ML-r2SCAN+rVV10 shifted to the HSE06 gap gives RbNaYScSe4 [P-1, triclinic] a direct absorption onset at α = 10 μm⁻¹ of 3.3 eV.